Surrogate-model predictions for known or invented materials

With ML-r2SCAN with HSE06's shift, we obtain for amorphous GeTeS (atomic ratio Ge:Te:S = 46:27:27) (remark: a learned potential made the glass; this method failed a lab check) a predicted Tauc band gap of 0.6 eV.
Calculations on Si8Pt2Zn (P63/mmc) with ML-r2SCAN meta-GGA yield an E_f of -0.1 eV per atom.
With ML-r2SCAN meta-GGA, we obtain for Hf dissolved in Pt at 700 K a ΔG_seg (bulk → GB) of 0.0 eV.
Calculations on thallium tetrachloroaluminate (P2_1/c, no. 14) with ML-r2SCAN meta-GGA yield a shear modulus of 4.3 GPa.
With ML-r2SCAN meta-GGA, we obtain for amorphous Si–Al–O–N (25.7 at.% Si, 13.8 at.% Al, 36.9 at.% O and 23.6 at.% N) (remark: a learned potential made the glass) a form. energy of -2.2 eV per atom.
With ML-r2SCAN+U+rVV10, we obtain for Na2Ni(C5O5)2·6H2O (P-1, no. 2) a hole eff. mass of 6 m_e.
With ML-r2SCAN meta-GGA, we obtain for Ga3Er5 (P4/ncc, no. 130) a bulk elastic modulus of 64 GPa.
Calculations on RbYS2(10-14) on a gallium arsenide (111)B substrate, lattice match 2 with ML-r2SCAN+rVV10 with HSE06 band edges yield a barrier height for holes going from RbYS2 to GaAs of -1.8 eV.